formula; theory; remark; electron barrier [eV]
ZrGe/GaN(0001̄) Schottky contact; ML-r2SCAN with HSE06 band edges; this method failed a lab check; 0.50